{"compound": "a-Al2O3–Sc2O3–TiO2–SiO2 (49.6 mol% Al2O3, 27.4 mol% Sc2O3, 17.7 mol% TiO2, 5.3 mol% SiO2)", "method": "ML-DFT-r2SCAN", "remark": "a learned potential made the glass", "estimated gap with tail states [eV]": 3.36}
{"compound": "Hf8SiC15N32", "space_group": "P1", "method": "ML-DFT-r2SCAN", "electronic permittivity by r2SCAN": 3.93}
{"compound": "Tl7NaSn8O12", "space_group": "R32", "system": "(10-14) surface", "method": "ML-DFT-r2SCAN", "ionization energy [eV]": 4.40}
{"compound": "Cd2TiGeO6", "space_group": "P21/c", "system": "(011) surface, from the bulk band edges", "method": "ML-DFT-HSE06", "ionization energy [eV]": 7.49}
{"compound": "CuRh2S4", "space_group": "Fd-3m", "system": "Cu and Rh on each other's sites, charge: 0", "method": "ML-DFT-r2SCAN", "energy to exchange two nearby atoms [eV]": 1.26}
{"compound": "Au2Zr5", "space_group": "C2/c", "system": "(310) slab", "method": "ML-r²SCAN+rVV10", "work function [eV]": 3.83}
{"compound": "W2Si3As3S4", "space_group": "P-6", "method": "ML-DFT-r2SCAN", "mean electron effective mass [m_e]": 0.58}
{"compound": "a-W31Te14S55 (at.%)", "method": "ML-DFT-r2SCAN", "remark": "a learned potential made the glass", "static dielectric constant": 13.6}
{"compound": "CaLaAgPbO4", "space_group": "P2/m", "method": "ML-DFT-r2SCAN", "electronic permittivity by r2SCAN": 4.90}
{"compound": "amorphous Ga10As14Se76", "method": "ML-DFT-HSE06", "remark": "a learned potential made the glass", "estimated gap without tail states [eV]": 1.96}
{"compound": "NbN(100)/1L WSSe (Se side down) contact", "method": "ML-r²SCAN+rVV10", "unrelaxed work of separation [J/m²]": 0.78}
{"compound": "InAu3", "space_group": "Pm-3m", "system": "pair of In_Au and Au_In antisite defects, charge: 0", "method": "ML-DFT-r2SCAN", "energy to exchange two nearby atoms [eV]": 0.43}
{"compound": "PaLiNa2S4", "space_group": "P2/m", "method": "ML-DFT-r2SCAN", "remark": "without LO-TO splitting", "highest zone-center phonon frequency [cm-1]": 347}
{"compound": "Hf3In4SiAg4S16", "space_group": "P3m1", "method": "ML-DFT-r2SCAN", "hole mass [m_e]": 1.47}
{"compound": "a-SiO2–Ta2O5–Al2O3 (77.3 mol% SiO2, 16 mol% Ta2O5, 6.7 mol% Al2O3)", "method": "ML-r²SCAN with HSE06's shift", "remark": "a learned potential made the glass; this method failed a lab check", "estimated Tauc gap [eV]": 5.22}
{"compound": "cubic Cu3NbSe4(100) contacted by cubic ScB12(100)", "method": "ML-r²SCAN+rVV10 with HSE06 band edges", "remark": "this method failed a lab check", "electron barrier [eV]": 0.70}